ML-r2SCAN + spin-orbit coupling predicts that Sr$_{12}$Gd$_{2}$AmB$_{12}$RhO$_{36}$ (Pm, monoclinic) has a conduction spin splitting coefficient α of 0.067 eV Å.

ML-r2SCAN + spin-orbit coupling gives SbO$_{2}$(OH) (Fdd2, orthorhombic) a conduction spin splitting coefficient α of 0.062 eV Å.

ML-r2SCAN + spin-orbit coupling predicts that Sr$_{2}$AgIO$_{6}$ (Fm$\bar{3}$m, cubic) has a conduction spin splitting coefficient α of 0.000 eV Å.

ML-r2SCAN + spin-orbit coupling gives CaPtMnTe$_{2}$S (Cmcm, orthorhombic) a conduction spin splitting coefficient α of 0.000 eV Å.

ML-r2SCAN + spin-orbit coupling gives Cd$_{2}$AsI (Pna2$_{1}$, orthorhombic) a conduction spin splitting coefficient α of 0.109 eV Å.

ML-r2SCAN + spin-orbit coupling predicts that K$_{2}$CdHBr$_{5}$ (Cmc2$_{1}$, orthorhombic) has a conduction spin splitting coefficient α of 0.075 eV Å.

ML-r2SCAN + spin-orbit coupling gives ZnPtO3 (P6322) a conduction spin splitting coefficient α of 0.175 eV Å.

ML-r2SCAN + spin-orbit coupling gives PbLuCuTe$_{3}$ (Cmcm, orthorhombic) a conduction spin splitting coefficient α of 0.000 eV Å.